Approximate values: calculated results with some random noise added.

Density functional theory with approximate PBE0 puts the (+3/+1) charge transition level above the VBM for the nitrogen-carbon pair (N_O–C_O) in HfO2 (Pca21, No. 29) at about 3.54 eV.
In approximate r2SCAN, the (0/-1) charge transition level above the VBM associated with the hydrogen-lithium pair (H_i–Li_Al) in AlN is 0.58 eV.
In the case of the vacancy-phosphorus pair (V_Si–P_Si) in 4H-SiC (remark: P_Si–v_Si(+1) can rearrange into a lower defect; P_Si–v_Si can rearrange into a lower defect), the (+1/0) charge transition level above the VBM from approximate HSE06 is 1.06 eV.
The (+1/0) charge transition level above the VBM that approximate r2SCAN assigns to a silicon-on-tin substitution in rutile SnO2 is about 0.26 eV.
System: the silicon-carbon pair (Si_Al–C_O) in α-Al2O3; functional: approximate HSE06; (+2/+1) charge transition level above the VBM: about 2.90 eV.
For the hafnium-germanium pair (Hf_La–Ge_La) in hexagonal La2O3 (P-3m1, No. 164) (remark: the host may rearrange around Ge_La–Hf_La(0); the host may rearrange around Ge_La–Hf_La(-2)), the approximate r2SCAN (0/-2) charge transition level above the VBM is 3.86 eV.
For the tungsten-strontium pair (W_Hf–Sr_Hf) in HfZrO4 (Pc, No. 7, an ordered alloy), the (0/-1) charge transition level above the VBM expected from approximate HSE06 is about 3.82 eV.
The (0/-2) charge transition level above the VBM for the zinc-oxygen pair (Zn_Ga–O_As) in GaAs (remark: the host may rearrange around O_As–Zn_Ga(-2); at or just beyond a band edge in HSE06), according to approximate r2SCAN, is 1.57 eV.
If approximate PBE0 is used for the hydrogen-carbon pair (H_i–C_B) in hexagonal BN, the resulting (+2/0) charge transition level above the VBM is about 1.49 eV.
System: the lanthanum-carbon pair (La_Al–C_Al) in α-Al2O3 (remark: C_Al–La_Al(-4) has rearranged away from the named sites; the host may rearrange around C_Al–La_Al(-4); C_Al–La_Al(-4) may not be converged; C_Al–La_Al(-5) can rearrange into a lower defect; C_Al–La_Al(-5) has rearranged away from the named sites; the host may rearrange around C_Al–La_Al(-5); C_Al–La_Al(-5) may not be converged); functional: approximate r2SCAN; (-4/-5) charge transition level above the VBM: 5.87 eV.
Going by approximate HSE06, the (0/-1) charge transition level above the VBM for the zirconium-germanium pair (Zr_Al–Ge_Al) in AlN should be 4.8 eV.
Applied to the titanium-nitrogen pair (Ti_Hf–N_O) in o-HfO2 (Pca21, No. 29), approximate HSE06 gives the (-2/-3) charge transition level above the VBM as 5.41 eV.
Approximate HSE06 puts the (+2/+1) charge transition level above the VBM for the vacancy-gallium pair (V_O–Ga_Mg) in MgO at 2.76 eV.
Turning to the oxygen-zirconium pair (O_i–Zr_Si) in low quartz (SiO2), the approximate PBE0 (+2/+1) charge transition level above the VBM amounts to 1.00 eV.
